At the ML-r2SCAN meta-GGA level, Cu$_{2}$Zn$_{3}$Be (space group #12) shows an rms Fermi velocity ⟨v_F²⟩^(1/2) of 11.4 ×10⁵ m/s.

At the ML-r2SCAN meta-GGA level, ScMnCu$_{4}$Ga$_{2}$ (space group #123) shows an rms Fermi velocity ⟨v_F²⟩^(1/2) of 6.46 ×10⁵ m/s.

According to ML-r2SCAN meta-GGA, Sr$_{3}$GaAlGe$_{2}$ (space group #44) has an rms Fermi velocity ⟨v_F²⟩^(1/2) of 4.78 ×10⁵ m/s.

According to ML-r2SCAN meta-GGA, AgZnGa$_{5}$ (space group #15) has an rms Fermi velocity ⟨v_F²⟩^(1/2) of 9.5 ×10⁵ m/s.